Q: What does ML-HSE06 with spin–orbit coupling give for the Al₀.₁₈₇₅Ga₀.₈₁₂₅N/Mg₀.₂₅Cd₀.₂₅Zn₀.₅O heterojunction, coherently strained to (101̄0)-oriented Al₀.₁₈₇₅Ga₀.₈₁₂₅N (remark: this method failed a lab check)?
A: The hole barrier from the first layer into the second is 0.0 eV.

Task: estimate the ML-HSE06 with spin–orbit coupling result for In0.125Ga0.875As0.875P0.125/GaP on AlAs(001) (remark: this method failed a lab check).
Answer: hole barrier from the first layer into the second 0.2 eV

Q: What does ML-HSE06 with spin–orbit coupling give for the GaSb/In₀.₉₃₇₅Ga₀.₀₆₂₅P heterojunction, coherently strained to (001)-oriented InP (remark: this method failed a lab check)?
A: The hole barrier from the first layer into the second is 1.2 eV.

Q: What does ML-HSE06 with spin–orbit coupling give for the In₀.₀₆₂₅Al₀.₉₃₇₅As₀.₆₈₇₅P₀.₃₁₂₅/In₀.₈₁₂₅Al₀.₁₈₇₅As heterojunction, coherently strained to (001)-oriented GaAs₀.₈₁₂₅Sb₀.₁₈₇₅ (remark: this method failed a lab check)?
A: The hole barrier from the first layer into the second is -0.6 eV.

Task: estimate the ML-HSE06 with spin–orbit coupling result for In0.25Al0.75As/In0.6875Al0.3125As0.5625P0.4375 on InP(001) (remark: this method failed a lab check).
Answer: hole barrier from the first layer into the second 0.0 eV

Q: What does ML-HSE06 with spin–orbit coupling give for the In₀.₂₅Al₀.₁₂₅Ga₀.₆₂₅As/InSb heterojunction, coherently strained to (110)-oriented GaAs (remark: this method failed a lab check)?
A: The hole barrier from the first layer into the second is -1.4 eV.

Task: estimate the ML-HSE06 with spin–orbit coupling result for the In₀.₅Al₀.₅As/In₀.₆₈₇₅Al₀.₁₂₅Ga₀.₁₈₇₅As₀.₁₈₇₅P₀.₈₁₂₅ heterojunction, coherently strained to (001)-oriented In₀.₅Ga₀.₅As (remark: this method failed a lab check).
Answer: hole barrier from the first layer into the second 0.1 eV

Task: estimate the ML-HSE06 with spin–orbit coupling result for the GaSb/InAs₀.₉₃₇₅P₀.₀₆₂₅ heterojunction, coherently strained to (001)-oriented GaAs₀.₀₆₂₅Sb₀.₉₃₇₅ (remark: this method failed a lab check).
Answer: hole barrier from the first layer into the second 0.6 eV

Q: What does ML-HSE06 with spin–orbit coupling give for the In₀.₈₁₂₅Ga₀.₁₈₇₅As/Al₀.₃₁₂₅Ga₀.₆₈₇₅As₀.₅₆₂₅P₀.₄₃₇₅ heterojunction, coherently strained to (001)-oriented GaAs (remark: this method failed a lab check)?
A: The hole barrier from the first layer into the second is 0.6 eV.

Q: What does ML-HSE06 with spin–orbit coupling give for the In₀.₀₆₂₅Al₀.₈₇₅Ga₀.₀₆₂₅As/Al₀.₈₁₂₅Ga₀.₁₈₇₅P heterojunction, coherently strained to (001)-oriented GaP (remark: this method failed a lab check)?
A: The hole barrier from the first layer into the second is 0.7 eV.

Q: What does ML-HSE06 with spin–orbit coupling give for the GaAs₀.₉₃₇₅Sb₀.₀₆₂₅/Al₀.₀₆₂₅Ga₀.₉₃₇₅As₀.₈₁₂₅P₀.₁₈₇₅ heterojunction, coherently strained to (001)-oriented In₀.₇₅Al₀.₂₅P (remark: this method failed a lab check)?
A: The hole barrier from the first layer into the second is 0.1 eV.

Task: estimate the ML-HSE06 with spin–orbit coupling result for Cd0.6875Mg0.3125S/In0.5Al0.5As0.375P0.625 on In0.25Al0.75As(001) (remark: this method failed a lab check).
Answer: hole barrier from the first layer into the second -1.2 eV

Task: estimate the ML-HSE06 with spin–orbit coupling result for In0.1875Ga0.8125As/Al0.75Ga0.25As on GaAs(110) (remark: this method failed a lab check).
Answer: hole barrier from the first layer into the second 0.5 eV

Task: estimate the ML-HSE06 with spin–orbit coupling result for the In₀.₇₅Ga₀.₂₅As/In₀.₉₃₇₅Al₀.₀₆₂₅As₀.₅P₀.₅ heterojunction, coherently strained to (001)-oriented InP (remark: this method failed a lab check).
Answer: hole barrier from the first layer into the second 0.2 eV

Q: What does ML-HSE06 with spin–orbit coupling give for the InN/In₀.₈₇₅Ga₀.₁₂₅As heterojunction, coherently strained to (001)-oriented In₀.₅₆₂₅Al₀.₀₆₂₅Ga₀.₃₇₅As (remark: this method failed a lab check)?
A: The hole barrier from the first layer into the second is -0.2 eV.

Task: estimate the ML-HSE06 with spin–orbit coupling result for the Al₀.₃₇₅Ga₀.₆₂₅As/In₀.₃₁₂₅Al₀.₅₆₂₅Ga₀.₁₂₅P heterojunction, coherently strained to (001)-oriented GaAs₀.₃₇₅P₀.₆₂₅ (remark: this method failed a lab check).
Answer: hole barrier from the first layer into the second 0.7 eV

Q: What does ML-HSE06 with spin–orbit coupling give for the GaP₀.₀₆₂₅Sb₀.₉₃₇₅/In₀.₆₈₇₅Al₀.₃₁₂₅As heterojunction, coherently strained to (001)-oriented GaAs₀.₂₅Sb₀.₇₅ (remark: this method failed a lab check)?
A: The hole barrier from the first layer into the second is 0.8 eV.

Q: What does ML-HSE06 with spin–orbit coupling give for AlAs0.5625P0.4375/Si0.96875Sn0.03125 on Si0.75Ge0.25(001) (remark: this method failed a lab check)?
A: The hole barrier from the first layer into the second is -0.5 eV.

Task: estimate the ML-HSE06 with spin–orbit coupling result for the AlAs₀.₄₃₇₅P₀.₅₆₂₅/GaAs₀.₃₁₂₅P₀.₆₈₇₅ heterojunction, coherently strained to (001)-oriented AlAs₀.₂₅P₀.₇₅ (remark: this method failed a lab check).
Answer: hole barrier from the first layer into the second -0.5 eV

Q: What does ML-HSE06 with spin–orbit coupling give for the In₀.₈₁₂₅Al₀.₁₈₇₅Sb/In₀.₇₅Al₀.₂₅As₀.₇₅Sb₀.₂₅ heterojunction, coherently strained to (001)-oriented InAs₀.₂₅Sb₀.₇₅ (remark: this method failed a lab check)?
A: The hole barrier from the first layer into the second is 0.1 eV.

Q: What does ML-HSE06 with spin–orbit coupling give for the In₀.₅Al₀.₁₈₇₅Ga₀.₃₁₂₅As/In₀.₃₁₂₅Al₀.₆₂₅Ga₀.₀₆₂₅As heterojunction, coherently strained to (001)-oriented InAs (remark: this method failed a lab check)?
A: The hole barrier from the first layer into the second is 0.1 eV.

Q: What does ML-HSE06 with spin–orbit coupling give for the In₀.₆₂₅Ga₀.₃₇₅As₀.₆₈₇₅P₀.₃₁₂₅/InAs₀.₀₆₂₅P₀.₉₃₇₅ heterojunction, coherently strained to (001)-oriented InP (remark: this method failed a lab check)?
A: The hole barrier from the first layer into the second is 0.3 eV.

Task: estimate the ML-HSE06 with spin–orbit coupling result for the CdS/InAs₀.₁₂₅P₀.₈₇₅ heterojunction, coherently strained to (001)-oriented InP (remark: this method failed a lab check).
Answer: hole barrier from the first layer into the second -1.0 eV

Q: What does ML-HSE06 with spin–orbit coupling give for the Zn₀.₅₆₂₅Mg₀.₄₃₇₅S₀.₇₅Te₀.₂₅/Si₀.₅₆₂₅Ge₀.₄₃₇₅ heterojunction, coherently strained to (001)-oriented Si₀.₇₈₁₂₅Ge₀.₂₁₈₇₅ (remark: this method failed a lab check)?
A: The hole barrier from the first layer into the second is -1.0 eV.